Neural-network predictions for known or invented materials (not first-principles results).

* Ba₂MgN₂ [I4/mmm], Sc substitutional on Mg: ML-HSE06 hybrid DFT (remark: further charges may be stable) E(-1/0) - E_VBM 1.40 eV